ML estimates for real and hypothetical materials.

With ML-r²SCAN, we obtain for the (110) surface of CaCo2Au2 (P4/nmm) a surface energy γ of 1.03 J m-2.
With ML-r2SCAN+rVV10, we obtain for monolayer antimonene on Re(0001) an unrelaxed W_sep of 1.57 J m-2.
Calculations on C replacing N in ordered In0.25Al0.75N (Cm) with ML-HSE06 (remark: further charges may be stable) yield a (-1/0) charge transition level above the VBM of 1.19 eV.
With an ML model of a dielectric-dependent hybrid + SOC, we obtain for the SrZr0.25Ti0.75O3/KTaO3 interface (substrate: AgNbO3(001)) (remark: this method failed a lab check) a conduction band discontinuity ΔEc (positive if higher in KTaO3) of -0.13 eV.